Machine-learning estimates, not calculations

* YB4(100)/Ta2GaC(0001): ML-predicted r²SCAN+rVV10 ideal work of separation 3.09 J/m2